Estimates, from a fitted model

For each compound: ML-estimated nanoindentation hardness [GPa]; ML-estimated formation enthalpy [eV/atom]; ML-estimated shear modulus μ [gigapascals]; ML-estimated Debye temperature [K]; ML-estimated volume per atom [Å^3]
Ni0.7Cr0.3 2.69 0.01 102 498 11.20
Ta5Al2S4 4.75 -0.85 60 286 17.79
Na3PO4 2.59 -2.51 29.1 481 12.43
MgCo2O2 7.2 -1.59 67 490 10.32
Ta3.3Ni19.7B6 11.6 -0.35 102 429 10.23
Cu3BiSe3 1.57 -0.25 14.1 169 21.1
BaRu4As12 7.9 -0.47 73 350 18.59
V3Bi2 2.71 -0.06 33.5 190 19.77
SmGa 3.11 -0.70 39.7 275 25.2
Ti0.26V0.74C 35.0 -0.66 205 947 9.49
Ti3GeSi2 12.4 -0.75 95 589 15.24
Ta0.08W0.92B 31.6 -0.41 217 554 10.36
Pt0.6Re0.4 4.59 -0.14 168 367 14.67
C5HfNbTaYZr 22.7 -0.87 164 558 12.71
PrIn4Cu2 3.26 -0.35 40.1 268 20.9
Ti0.1Ta0.9C 30.2 -0.76 224 616 10.94